Values estimated by a neural network for known or invented materials (not simulated directly).

an ML model of a learned potential predicts that amorphous Si93Y7 oxide has a ρ_mass of 2.35 g/cm³. an ML model of a learned potential gives amorphous Si₂₀.₈Al₁₃.₆La₁.₄O₆₄.₂ a ρ_mass of 2.57 g/cm³.